Sc3PS2 in Immm; ML-DFT (r2SCAN); resistivity scaling figure of merit ρλ for the best axis 11.4 ×10⁻¹⁶ Ω m²
NNb4Sn in C2/m; ML-DFT (r2SCAN); resistivity scaling figure of merit ρλ for the best axis 12.3 ×10⁻¹⁶ Ω m²
Ta44PdB90 in C2/m; ML-DFT (r2SCAN); resistivity scaling figure of merit ρλ for the best axis 12.5 ×10⁻¹⁶ Ω m²
NiZn2Zr3 in P4/mmm; ML-DFT (r2SCAN); resistivity scaling figure of merit ρλ for the best axis 19.2 ×10⁻¹⁶ Ω m²
Sc8Ru2Zn in Imm2; ML-DFT (r2SCAN); resistivity scaling figure of merit ρλ for the best axis 23.4 ×10⁻¹⁶ Ω m²
As9Ca6Cu8Ga3Rh4 in P2/c; ML-DFT (r2SCAN); resistivity scaling figure of merit ρλ for the best axis 17.3 ×10⁻¹⁶ Ω m²
As4Co14MgP9Si4 in R3m; ML-DFT (r2SCAN); resistivity scaling figure of merit ρλ for the best axis 19.3 ×10⁻¹⁶ Ω m²
Cu2In3Y2 in C2/m; ML-DFT (r2SCAN); resistivity scaling figure of merit ρλ for the best axis 16.1 ×10⁻¹⁶ Ω m²
TaNiB in Ima2; ML-DFT (r2SCAN); resistivity scaling figure of merit ρλ for the best axis 21.8 ×10⁻¹⁶ Ω m²
Ag5Co3F12 in P-62m; ML-r2SCAN+U; resistivity scaling figure of merit ρλ for the best axis 67.5 ×10⁻¹⁶ Ω m²
Y6Pd5As in Immm; ML-DFT (r2SCAN); resistivity scaling figure of merit ρλ for the best axis 15.1 ×10⁻¹⁶ Ω m²
Si4Y3Zn4Zr in R3m; ML-DFT (r2SCAN); resistivity scaling figure of merit ρλ for the best axis 23.3 ×10⁻¹⁶ Ω m²